ML-r2SCAN gives the Ba2NaN3 (10-12) surface in P-3m1, #164 a work function of 1.94 eV.